Please note that all values here are machine-learned estimates of the indicated method's results, not actual calculations or measurements. Some random noise has been added.

Using surrogate HSE06, we find that the pair stabilization energy (energy saved by combining two neutral defects into a neutral complex) for the 1NN complex of a single Ge atom replacing W with Ga on the W sublattice in monolayer WSe2 is 1.2 eV.
Surrogate r2SCAN | the interface between Cu(001) and VSi-ended V3Si(001) (A15 structure) containing H impurities at 5.7e14 cm⁻² (remark: not checked against measurements) | relaxed work of adhesion | 2.4 J/m2
Surrogate r2SCAN | a single C atom replacing Ge at the Ge(001) face beneath a layer of Ti5Ge3 (Mn5Si3 type) (remark: an idealized interface) | segregation energy (best interface site versus semiconductor bulk, negative values favour pile-up) | -2.7 eV
This section concerns WS2 (P63/mmc) containing the Fe_W substitutional defect and Se on the S sublattice as nearest neighbours, whose neutral complex binding energy in surrogate HSE06 is about 0.0 eV.
Q: What is the surrogate r2SCAN+rVV10 interfacial work of separation (both surfaces relaxed, impurity retained by the one that binds it more strongly) for CuPd(110) on rutile-type RuO2(100) with H at 11.3 atoms per nm² where the two meet (remark: this method has passed no lab check, and failed one on pairs that react)? A: about 1.59 J/m2.
The surrogate HSE06 neutral-state binding energy for the nearest-neighbour pair of the Zr monovacancy and Ga substituting for Hf in Hf0.5Zr0.5O2 in hafnia's polar orthorhombic form, with Hf and Zr in alternate (001) planes is 0.50 eV.
For reference, the surrogate r2SCAN work of adhesion (energy per area to part the interface into relaxed surfaces, leaving the impurity where the energy is lower) for Ni(001) bonded to SrO-ended SrTiO3(001) (cubic perovskite structure) with Mg at an areal density of 4.0 nm^-2 in between (remark: not checked against measurements) is 1.0 J/m².
Method: surrogate HSE06; property: neutral-state binding energy; structure: the Zn interstitial and substitutional Si on the O site side by side in Sc2O3; value: 4.1 eV.
In the case of an interface holding B at a coverage of 0.67 ML between Hf(0001) and HfO2(111) (baddeleyite structure) (remark: not checked against measurements), the relaxed adhesion energy (work per area to split the interface, minimized over which surface keeps the impurity) from surrogate r2SCAN is 1.3 J/m².
In the case of a complex of N at a site normally held by S and the Mn_i defect at nearest-neighbour separation in bulk 2H-WS2 (remark: all defects neutral), the binding energy from surrogate HSE06 is 2.1 eV.
According to surrogate r2SCAN, the interface segregation energy for a single Cu interstitial at the Ge(111) face beneath a layer of Pd2Si (Fe2P type) (remark: an idealized interface) equals -1.9 eV.
[surrogate r2SCAN] The segregation energy (energy change on moving the dopant from inside the semiconductor to its most stable interface site) for the V3Si (A15)/Ge(001) heterointerface hosting interstitial vanadium (remark: an idealized interface) is -2.52 eV.
Surrogate HSE06 puts the pair binding strength (energy by which the neutral pair lies below its separate neutral constituents) for C substituting for O and a single Fe atom replacing Mg on neighbouring sites in MgO (Fm-3m) at 5.2 eV.
For Pt at an interstitial site paired with a substitutional Hf atom at nearest-neighbour distance in Si (Fd-3m), the surrogate HSE06 complex binding energy (sum of the two neutral formation energies minus that of the neutral pair) is 2.3 eV.
For reference, the surrogate HSE06 neutral binding energy (referenced to the two isolated neutral defects, positive if pairing is favoured) for germanium containing substitutional Ti on the Ge site and an extra W atom between lattice sites as nearest neighbours is about 1.6 eV.
Here the relaxed work of separation (impurity left on the energetically preferred surface) for CoAl(110) on Mo-ended Mo3Si(001) (A15 structure) with 2.8 O atoms per square nanometre between them (remark: this method has passed no lab check, and failed one on pairs that react) is given by surrogate r2SCAN+rVV10 as 2.87 J/m².
As for a single Mn atom replacing Ga directly beside substitutional C on the P site in zinc-blende GaP, the binding energy (drop in energy from two distant neutral defects to one neutral pair) with surrogate HSE06 comes out at 0.0 eV.
Estimated pairwise binding energy for S occupying one Ge site and Sn on the Ge sublattice on neighbouring sites in SiGe, ordered as zinc blende (the real alloy is random) (remark: all defects neutral) (surrogate HSE06): 0.31 eV.
